Estimated by a model fitted to DFT

ML-HSE06 predicts that W on the Hf sublattice and one Si atom in place of a host Hf atom on neighbouring sites in HfO2 in Pca21 has a binding energy for E_F pinned at mid-gap of 0.7 eV.